A fitted model's guesses (not first-principles results)

| Compound | Space group | System | Method | Remark | Result |
|---|---|---|---|---|---|
| Im$\bar{3}$m Nb(100)/F$\bar{4}$3m BN(110) | - | - | ML-r²SCAN+rVV10 with HSE06 band edges | this method failed a lab check | Schottky barrier to the conduction band 2.99 eV |
| Sc$_{3}$NbC$_{2}$O$_{2}$ | P4/mmm | - | ML-r2SCAN | - | predicted E$_{gap}$ 0.00 eV |
| I4/mmm Cs2HgO2(001) on I4/mmm Bi2O2Se(103) | - | - | ML-r²SCAN+rVV10 with HSE06 band edges | - | valence band discontinuity ΔE$_{v}$ (positive if higher in Cs$_{2}$HgO$_{2}$) 0.08 eV |
| lithium metatantalate | C2/m | missing O atom | ML-HSE06 | further charges may be stable | ε(0/+1) − E$_{v}$ 4.44 eV |
| Mn$_{2}$CrGe$_{2}$F$_{11}$ | P2$_{1}$/c | - | ML-r²SCAN+U | - | shear modulus 14.4 GPa |
| ScMgZr$_{2}$ | P4/mmm | (001) face | ML-r2SCAN | - | surface energy γ 1.16 J/m² |
| RbNaIn$_{2}$Br$_{6}$ | R3 | (01$\bar{1}$2) face | ML-r²SCAN+rVV10 | - | surface energy γ 0.20 J/m² |
| ScPt$_{2}$Ga | Fm$\bar{3}$m | (110) face | ML-RPBE | - | surface energy γ 0.88 J/m² |
| LaAl0.75Sc0.25O3/PbZr0.25Ge0.75O3 on CaZr0.5Hf0.5O3(001) | - | - | an ML model of a dielectric-dependent hybrid+SOC | this method failed a lab check | valence band discontinuity ΔE$_{v}$ (positive if higher in LaAl$_{0.75}$Sc$_{0.25}$O$_{3}$) -0.81 eV |
| AgCrBr$_{4}$ | P2/m | - | ML-r²SCAN+U+rVV10 | - | conduction-band effective mass 2.59 m_0 |
| Ba$_{5}$Nb$_{2}$P$_{2}$O$_{15}$ | P$\bar{3}$c1 | - | ML-r²SCANh | - | high-frequency relative permittivity 3.65 |
| Cu3GaAl2 | Pmmm | - | ML-r2SCAN | - | shear modulus 54 GPa |